Approximate values from a learned model for possibly hypothetical materials.

With ML-DFT-r2SCAN, we obtain for monoclinic Ag3Ca2Sn2 (space group C2/m) an interband ε2 (5 eV) of 5.10. Calculations on tetragonal AlNaPo2 (space group I4/mcm) with ML-r2SCAN + SOC yield a valence spin splitting of 0.00 meV. With ML-r2SCAN+rVV10, we obtain for orthorhombic AgI3K2 (100) (space group Pnma) a filled surface states above valence top of 0.293 eV. With ML-HSE06 + SOC, we obtain for the interface of InAs with In0.6875Al0.125Ga0.1875As0.1875P0.8125 (substrate: In0.84Al0.16As(001)) a predicted first layer's gap of 0.319 eV. With ML-DFT-r2SCAN, we obtain for monoclinic HfPt9Rh2V5 (10-1) (space group P21) a tensile surface stress averaged over directions of 2.27 N/m. With ML-DFT-r2SCAN, we obtain for monoclinic CrGa9Li2Pt (space group C2/m) an interband ε2 (1.5 eV) of 38.4. Calculations on tetragonal Al4C2OSe (space group I-4) with ML-DFT-r2SCAN yield an elastic constant (C44) of 104.8 GPa. With ML-r2SCAN+rVV10, we obtain for PdCoSnS4 (space group P1) a largest atomic moment of 1.45 μB.